Machine-learning estimates, not calculations

ML-predicted HSE06 predicts that an iron–fluorine defect pair (Fe_Hf–F_O) in monoclinic hafnium dioxide (P2₁/c, #14) (remark: shallow levels aren't counted) has a transition level above valence band (0/-1) of 2.98 eV.

ML-estimated HSE06 gives Se on F's site next to interstitial Cu in CaF2 (Fm-3m) (remark: shallow levels aren't counted) a transition level above valence band (+2/+1) of 3.08 eV.

estimated HSE06 predicts that Mn on Ti's site next to interstitial Na in rutile TiO2 (P42/mnm) (remark: shallow levels aren't counted) has a transition level above valence band (+2/+1) of 0.8 eV.

ML-predicted HSE06 gives a fluorine–magnesium defect pair (Fᵢ–Mg_C) in carbon (Fd-3m, #227) (remark: shallow levels aren't counted) a transition level above valence band (+1/0) of 0.22 eV.

ML-predicted HSE06 gives an yttrium–tantalum defect pair (Y_B–Ta_B) in boron nitride (F-43m, #216) (remark: shallow levels aren't counted) a transition level above valence band (0/-1) of 5.2 eV.

ML-HSE06 predicts that an iron–aluminum defect pair (Feᵢ–Al_Ga) in gallium(III) nitride (remark: shallow levels aren't counted) has a transition level above valence band (+3/+2) of 0.13 eV.

ML-HSE06 predicts that an antimony–sulfur defect pair (Sb_Si–S_C) in 4H-silicon carbide (remark: shallow levels aren't counted) has a transition level above valence band (+3/+2) of 1.51 eV.

ML-predicted HSE06 predicts that Sb on Si's site next to a vacancy of Si in alpha-quartz SiO2 (P3221) (remark: shallow levels aren't counted) has a transition level above valence band (0/-1) of 3.59 eV.

ML-predicted HSE06 gives arsenic at the oxygen position complexed with potassium at the zinc position in wurtzite ZnO (remark: shallow levels aren't counted) a transition level above valence band (+2/+1) of 1.06 eV.

estimated HSE06 predicts that a lutetium–copper defect pair (Lu_In–Cu_In) in indium(III) phosphide (remark: shallow levels aren't counted) has a transition level above valence band (0/-1) of 0.26 eV.

surrogate HSE06 gives a copper–niobium defect pair (Cuᵢ–Nb_Sn) in rutile stannic oxide (P4₂/mnm, #136) (remark: shallow levels aren't counted) a transition level above valence band (+3/+2) of 1.11 eV.

estimated HSE06 gives a tantalum–bismuth defect pair (Ta_Si–Bi_Si) in silicon (remark: shallow levels aren't counted) a transition level above valence band (+1/0) of 0.79 eV.

surrogate HSE06 predicts that a chromium–lithium defect pair (Crᵢ–Li_In) in cubic indium sesquioxide (remark: shallow levels aren't counted) has a transition level above valence band (+2/+1) of 0.71 eV.

surrogate HSE06 predicts that a hydrogen–tin defect pair (Hᵢ–Sn_Si) in β-silicon nitride (remark: shallow levels aren't counted) has a transition level above valence band (+1/-1) of 2.87 eV.

ML-predicted HSE06 gives N on O's site next to interstitial Ni in β-Ga2O3 (C2/m) (remark: shallow levels aren't counted) a transition level above valence band (+2/+1) of 1.36 eV.

ML-HSE06 predicts that a beryllium–oxygen defect pair (Beᵢ–O_S) in 2H-molybdenum(IV) sulfide (P6₃/mmc, #194) (remark: shallow levels aren't counted) has a transition level above valence band (+2/+1) of 0.85 eV.

surrogate HSE06 gives a zinc–nitrogen defect pair (Zn_Si–N_O) in zirconium orthosilicate (I4₁/amd, #141) (remark: shallow levels aren't counted) a transition level above valence band (0/-1) of 2.35 eV.

ML-HSE06 predicts that a tungsten–calcium defect pair (W_Al–Ca_Al) in aluminum arsenide (remark: shallow levels aren't counted) has a transition level above valence band (+1/0) of 0.92 eV.

estimated HSE06 predicts that a manganese–sulfur defect pair (Mnᵢ–S_P) in gallium(III) phosphide (remark: shallow levels aren't counted) has a transition level above valence band (+1/0) of 1.74 eV.

ML-predicted HSE06 predicts that S on O's site next to W on In's site in InGaZnO4 (P2/m) (an ordered alloy) (remark: shallow levels aren't counted) has a transition level above valence band (+3/+2) of 2.02 eV.

estimated HSE06 gives a tin–magnesium defect pair (Sn_Al–Mg_Al) in aluminum nitride (remark: shallow levels aren't counted) a transition level above valence band (+1/0) of 0.23 eV.

ML-estimated HSE06 predicts that a copper–carbon defect pair (Cuᵢ–Cᵢ) in α-beryllia (remark: shallow levels aren't counted) has a transition level above valence band (+3/+2) of 2.42 eV.

ML-predicted HSE06 gives an oxygen–tin defect pair (Oᵢ–Sn_Al) in α-aluminium oxide (remark: shallow levels aren't counted) a transition level above valence band (+1/-1) of 3.59 eV.

ML-estimated HSE06 predicts that a tungsten–tantalum defect pair (W_Zr–Ta_Hf) in ordered Hf₀.₅Zr₀.₅O₂ (Pc, #7) (ordered alloy structure) (remark: shallow levels aren't counted) has a transition level above valence band (+3/+2) of 3.06 eV.